ML estimates for real and hypothetical materials.

When tetragonal Pt₂LaSi₂ in I4/mmm, No. 139 is calculated with ML-r²SCAN, the elastic constant (C13) is 124 GPa.

We ran ML-r2SCAN+rVV10 on RbCaBr3 in Pnma and found that its elastic constant (C13) is 16 GPa.

When TlPd2Cl5 in Pnma is calculated with ML-r2SCAN+rVV10, the elastic constant (C13) is 14 GPa.

We ran ML-r²SCAN on tetragonal Rh₅HfAs in P4/mmm, No. 123 and found that its elastic constant (C13) is 169 GPa.

We ran ML-r²SCAN on hexagonal BiNb₂Eu₂O₁₀ in P6₃/mmc, No. 194 and found that its elastic constant (C13) is 84 GPa.

When tetragonal Mg₄CaGeF₁₂ in P4/n, No. 85 is calculated with ML-r²SCAN, the elastic constant (C13) is 57 GPa.

When Lu2Mn(SO4)2(WO3)2 in P-1 is calculated with ML-r²SCAN, the elastic constant (C13) is 57 GPa.

We ran ML-r2SCAN+rVV10 on rhombohedral Ac₄Se₃ in R3̄m, No. 166 and found that its elastic constant (C13) is 38 GPa.